Surrogate-model predictions

zircon (ZrSiO4), F on O's site next to Ta on Si's site by ML-predicted HSE06 → binding energy (positive if they attract) (F_O(-1) + Ta_Si(+1) → F_O–Ta_Si(0)) 1.58 eV
3C-SiC, Pd in place of one Si atom paired with a vacancy on the C site by ML-HSE06 (remark: shallow levels aren't counted) → location of ε(+2/+1) above the valence band edge 0.11 eV
TiO2 (I41/amd), interstitial Co atom in charge state +2, anatase by surrogate HSE06 → hopping barrier for long-range diffusion 0.84 eV
monoclinic HfO2, F_O-Li_i complex by ML-predicted HSE06 → binding energy (positive if they attract) (F_O(+1) + Li_i(+1) → F_O–Li_i(+2)) -0.19 eV